Predictions of a model fitted to DFT

La2PdSe3 in Pnma | ML-r²SCAN+rVV10 | energy of formation: -1.9 eV per atom
K3ZrGa7Cu8O17 in P1 | ML-r2SCAN | energy of formation: -1.6 eV per atom
Na3ScF6 in R3 | ML-r²SCAN+rVV10 | energy of formation: -3.6 eV per atom
Fe22TeH12O40 in Pnma | ML-r²SCAN+U | energy of formation: -1.5 eV per atom
Ca6Ag5Ga in Cmmm | ML-r2SCAN | energy of formation: -0.3 eV per atom
Cu3Sn3Sb2Au4 in Pmn2_1 | ML-r2SCAN | energy of formation: 0.0 eV per atom
Li2HgH4 in P4_122 | ML-r²SCAN+rVV10 | energy of formation: -0.2 eV per atom
Pd3Pt2GaI2 in I-4m2 | ML-r2SCAN | energy of formation: -0.3 eV per atom
BeAl4As4S in R3m | ML-HSE06 | energy of formation: -0.7 eV per atom
Co3CaF12 in C2/c | ML-r²SCAN+U | energy of formation: -2.4 eV per atom
K4Li3U4NbO17 in P2_1/c | ML-r2SCAN | energy of formation: -3.0 eV per atom
WAu2Ni6 in C2/m | ML-r2SCAN | energy of formation: 0.1 eV per atom
MgAlAsS in Pmm2 | ML-r2SCAN | energy of formation: -1.1 eV per atom
Mg5Tc2 in I4/mmm | ML-r2SCAN | energy of formation: 0.0 eV per atom
Sr3P2O2S6 in P-3m1 | ML-r²SCAN+rVV10 | energy of formation: -1.8 eV per atom
LiAuPd in Ama2 | ML-r2SCAN | energy of formation: -0.4 eV per atom
Au3Sn2Bi in I4mm | ML-r²SCAN+rVV10 | energy of formation: 0.0 eV per atom
ScGaTeO6 in P2_12_12 | ML-r2SCAN | energy of formation: -2.2 eV per atom
Ca2Si3AgCl6 in R3m | ML-r²SCAN+rVV10 | energy of formation: -1.6 eV per atom
Sc3Mn5Si15S2 in Cm | ML-r2SCAN | energy of formation: -0.4 eV per atom
Hf5InBi4 in C2/m | ML-r²SCAN+rVV10 | energy of formation: -0.2 eV per atom
GaAlTeO6 in P4_2nm | ML-r²SCAN+rVV10 | energy of formation: -2.1 eV per atom
AgBe5O8 in Cmc2_1 | ML-r2SCAN | energy of formation: -2.1 eV per atom
CoNi2B2Ge in P2_12_12_1 | ML-r2SCAN | energy of formation: -0.2 eV per atom